compound  space group  case  method  remark  result
Ca₄Ag₂Ir₂WN₃  C2, No. 5  -  ML-r2SCAN  -  bulk modulus K 101 GPa
KTaO3/SrHfO3 on BaTiO3(001)  -  -  an ML model of a dielectric-dependent hybrid + spin-orbit coupling  this method failed a lab check  conduction band lineup (SrHfO₃ measured from KTaO₃) 2.4 eV
film of CuZn(110) on Li₂O(110) (antifluorite type)  -  -  ML-r2SCAN+rVV10 with HSE06 band edges  -  electron injection barrier 3.6 eV
Ba₂InSe₃I  P4/nmm, No. 129  -  ML-HSE06  -  high-frequency dielectric constant ε∞ 5.2
FeBiF₆  P1̄, No. 2  -  ML-r2SCAN+U and HSE06  -  static k value 15
BiScS₃  R3m, No. 160  neutral missing scandium atom (VSc), in the scandium-rich limit  ML-r2SCAN+rVV10  -  formation energy 8.2 eV
Ag₂Zn₃O₄  P3m1, No. 156  -  ML-r2SCAN  -  bulk modulus K 125 GPa
fluorine in copper at 500 K  -  -  ML-r2SCAN  -  ΔG_seg (bulk → GB) -1.0 eV
film of Ga(010) on HfO₂(111) (baddeleyite structure)  -  -  ML-r2SCAN+rVV10  this method failed a lab check  ideal work of separation 0.8 J m-2
CsLiAg2Pb2F12  P-31c  -  ML-r2SCAN  -  effective hole mass 20 m_e
BaTa₂S₄  Pbcm, No. 57  -  ML-HSE06  -  high-frequency dielectric constant ε∞ 10
monolayer SnS on Rh(111)  -  -  ML-r2SCAN+rVV10  -  unrelaxed interfacial cleavage energy 2.0 J m-2
InₓGa₁₋ₓAs (x = 0.375)/Al₀.₆₂₅Ga₀.₃₇₅As₀.₅P₀.₅ heterojunction on a (001) InP substrate  -  -  ML-HSE06 + spin-orbit coupling  this method failed a lab check  valence band lineup (In₀.₃₇₅Ga₀.₆₂₅As measured from Al₀.₆₂₅Ga₀.₃₇₅As₀.₅P₀.₅) 0.3 eV
Sc₅GaN₄  P6₃/mmc, No. 194  -  ML-r2SCAN  -  enthalpy of formation -1.8 eV per atom
Mg₆PtZn₅  P2/m, No. 10  -  ML-r2SCAN  -  shear modulus μ 30 GPa
Mo₃Si/6H-SiC(0001) metal-semiconductor junction  -  -  ML-r2SCAN  -  γ_int 2.3 J m-2
Ru13Al2  P-1  (11-1) surface  ML-r2SCAN  -  work function Φ 4.8 eV
Sr₃Ti₂O₇  Cmcm, No. 63  (100) facet  ML-r2SCAN  -  ionization potential 4.1 eV
KLuTe₂  R3̄m, No. 166  missing tellurium atom (VTe)  ML-HSE06  further charges may be stable  E(0/+) - E_VBM 1.7 eV
Zr₃Ti₂Si₄O₁₈  P3m1, No. 156  -  ML-r2SCAN, quasi-harmonic to first order  -  αV/3 at 300 K (r2SCAN) 2 ppm/°C
melt-quenched amorphous germanium-tellurium-sulfur (3 at.% Ge, 88 at.% Te and 9 at.% S)  -  -  ML-r2SCAN+rVV10  a learned potential made the glass  formation energy 0.1 eV per atom
Zr4Ti6FeN4  Cmcm  -  ML-r2SCAN  -  bulk modulus K 174 GPa
Ca₂Sn  Pnma, No. 62  lithium at the calcium position (LiCa)  ML-r2SCAN with HSE06 band edges  further charges may be stable  E(−/0) - E_VBM 0.0 eV
TaFe2  I4/mmm  -  ML-r2SCAN  -  intrinsic resistivity at 300 K 19 uOhm cm
Be₂Ge₂As₃P  C2, No. 5  tin at the germanium position (SnGe)  ML-r2SCAN with HSE06 band edges  further charges may be stable  E(0/+) - E_VBM 0.0 eV
Zr3In on GaN(10-10)  -  -  ML-r2SCAN  -  γ_int -1.2 J m-2
Sr₆Y₂Al₄O₁₅  C2, No. 5  ruthenium at the yttrium position (RuY)  ML-HSE06  further charges may be stable  E(−/0) - E_VBM 3.8 eV
SrCu(CO₃)₂  P1̄, No. 2  -  ML-r2SCAN+U  -  enthalpy of formation -1.9 eV per atom
RbY₄PtTe₄  C2/m, No. 12  -  ML-r2SCAN+rVV10  -  enthalpy of formation -1.5 eV per atom
Ba4InIO8  Cm  -  ML-HSE06  -  high-frequency dielectric constant ε∞ 3.8
Cu₃NiSe₄  I4̄2m, No. 121  -  ML-PBEsol  -  intrinsic resistivity at 300 K 44 uOhm cm
Mg2Zn2Cd3NiS8  P3  interstitial Cd, in the growth that favours it most  ML-r2SCAN+rVV10 with HSE06 band edges  further charges may be stable  formation energy (EF = Eg/2) 2.1 eV